# Estimates from a network trained on simulations for materials that may not exist (not first-principles results)

At the ML-HSE06 level, NaTi2Sb3O12 (R-3c) shows a clamped-ion dielectric permittivity ε(∞) of 3.72.
At the ML-r2SCAN+rVV10 level, F-43m CdSe(110) on Pnma YFeO3(100) (remark: this method failed a lab check) shows a W_sep of 0.77 J m⁻².
According to ML-r2SCAN+rVV10, a-Te78S18Sn4 (remark: a learned potential made the glass) has a density (d) of 5.35 g/cm^3.
At the ML-r2SCAN level, the FeRu–amorphous HfO2 interface, interfacial oxygen 4.5 nm⁻² (remark: a learned potential made the glass) shows an unrelaxed work of separation of 2.34 J m⁻².
According to ML-r2SCAN+rVV10, Sn2AlMgBO8 (P-1) has a ΔHf of -2.47 eV per atom.
At the ML-rev-vdW-DF2 level, dipotassium monoxide (P-3m1) shows a ΔHf of -1.11 eV per atom.
According to ML-r2SCAN+U, the (40-1) face of copper(II) niobate (C2/m) has an ionization potential (IP) of 7.55 eV.
According to ML-r2SCAN, a-Sb66Te22S10Si2 (remark: a learned potential made the glass) has a static k value of 41.8.